| crystal | symmetry | case | theory | remark | result |
|---|---|---|---|---|---|
| KAgSe | P4/nmm | neutral K vacancy, K-rich | ML-r²SCAN | - | E_f 2.61 eV |
| a-Hf₀.₆₅La₀.₁₉Ba₀.₁₆O₁.₇₅ | - | - | ML-r2SCAN+rVV10 | a learned potential made the glass | ΔE_form -3.69 eV/atom |
| monoclinic V₅Pt₈Rh₂₄W₁₅ intermetallic | P2/m | - | ML-r²SCAN | - | intraband plasma frequency 3.49 eV |
| monolayer MoTe2 on VSe2 | - | - | ML-r2SCAN+rVV10 with HSE06 band edges | this method failed a lab check | electron injection barrier 1.18 eV |
| cubic CrNiRuAl intermetallic | F4̄3m | - | ML-r²SCAN | - | intraband plasma frequency 2.18 eV |
| BaGa2C2 | P-3m1 | (10-10) surface | ML-r²SCAN | - | surface energy per unit area 0.56 J m⁻² |
| LiI·H2O | Cmcm | H migration by the vacancy mechanism, charge: 1, path: the easiest | ML-r2SCAN on a learned potential's paths | - | migration barrier 0.32 eV |
| Os (0001) on top of thortveitite-structured Y₂Si₂O₇ (111) | - | - | ML-r2SCAN+rVV10 | this method failed a lab check | W_sep 1.16 J m⁻² |
| P4/mmm CuAu (101)/P6₃mc AlN (101̄0) contact, coincidence cell 2 | - | - | ML-r2SCAN+rVV10 with HSE06 band edges | this method failed a lab check | electron injection barrier 3.23 eV |
| Fm3̄m SnTe (111)/R3̄c SrGeO₃ (0001) stack | - | - | ML-r2SCAN+rVV10 with HSE06 band edges | - | valence band offset (SnTe relative to SrGeO₃) 3.32 eV |
| triclinic Ag₂PbP₂O₇ | P1̄ | - | ML-r2SCAN+D4 | - | G 16.6 GPa |
| orthorhombic ZrO(NO₃)₂ | Pna2₁ | vacancy on the O sublattice | ML-r2SCAN with HSE06 band edges | further charges may be stable | trap level E_t − E_v (0/+1) 1.58 eV |